Surrogate-model predictions

## KMgF₃(100) (Pm-3m)/BaSb₂O₆(10-12) (P-31m)
surrogate r2SCAN+rVV10 results
work of separation: 0.88 J/m²